Estimates, from a fitted model

Typical value at room temperature, ML-estimated lattice constant c of Yb2Zn4Ge2Ni (space group I4/mmm): 5.6 angstroms